Estimates for ideal, clean interfaces

1. InSb(110) (F-43m) on a LuNbO4(110) (C2/c) substrate: surrogate r2SCAN+rVV10 separation work 0.44 J/m2
2. TaRuSb(110) (F-43m) on a Ca2Ta2O7(110) (Fd-3m) substrate: surrogate r2SCAN+rVV10 separation work 1.18 J/m2
3. Cu2CdSiTe4(001) (I-42m) on a GaSb(100) (F-43m) substrate: surrogate r2SCAN+rVV10 separation work 1.21 J/m2
4. Fm-3m NdSb(100) on Fd-3m C(110): surrogate r2SCAN+rVV10 (remark: this method failed a lab check: work of separation) separation work 2.33 J/m2
5. AuSn(0001) (P6_3/mmc) on a LiBr(100) (Fm-3m) substrate: surrogate r2SCAN+rVV10 (remark: this method failed a lab check: work of separation) separation work 0.28 J/m2
6. LaCd(111) (Pm-3m) on an YPtSb(100) (F-43m) substrate: surrogate r2SCAN+rVV10 (remark: this method failed a lab check: work of separation) separation work 2.03 J/m2
7. NiSi(001) (Pnma) on an YAg(100) (Pm-3m) substrate: surrogate r2SCAN+rVV10 separation work 3.82 J/m2
8. PtTe(0001) (R-3m) on a CoSi(111) (P2_13) substrate: surrogate r2SCAN+rVV10 separation work 1.79 J/m2
9. Pb(001)/B-terminated Ta2B(001): surrogate r2SCAN+rVV10 (remark: this method has passed no lab check, and failed one on pairs that react) ideal work of separation (W_sep) 1.8 J/m2
10. Nb3Si2(111) (P4/mbm) on a BaF2(111) (Fm-3m) substrate: surrogate r2SCAN+rVV10 (remark: this method failed a lab check: work of separation) separation work 0.85 J/m2
11. NbB(111) (Cmcm) on a BiNbO4(010) (Pnna) substrate: surrogate r2SCAN+rVV10 (remark: this method failed a lab check: work of separation) separation work 1.32 J/m2
12. LaYO3(110) (Pnma) on a ZnRh2O4(111) (Fd-3m) substrate: surrogate r2SCAN+rVV10 separation work 2.43 J/m2
13. GaF3(10-14) (R-3c) on an Al4C3(0001) (R-3m) substrate: surrogate r2SCAN+rVV10 separation work 0.69 J/m2
14. Zr(0001) on Al-ended LiAlO2(101) (γ-LiAlO2 structure): surrogate r2SCAN+rVV10 (remark: this method failed a lab check: a work of adhesion's change between two substrates) ideal work of separation (W_sep) 2.36 J/m2
15. V3Sb(100) (Pm-3n) on a VH2(111) (Fm-3m) substrate: surrogate r2SCAN+rVV10 separation work 2.91 J/m2
16. Cmc21 Gd3GaO6(110) on Pnma GeS(100): surrogate r2SCAN+rVV10 separation work 0.46 J/m2